Compound; Space group; Case; Theory; Result
AlCd2W5; P6_3/mmc; -; ML-r2SCAN; plasma frequency 3.85 eV
ErNi2Si2; I4/mmm; -; ML-r2SCAN; shear modulus 78 GPa
copper vanadium selenide (Cu3VSe4); P3m1; (10-11) surface plane; ML-r²SCAN+rVV10; surface energy 0.52 J/m2
KLiCrCl6; C2; -; ML-HSE06; estimated band gap 1.43 eV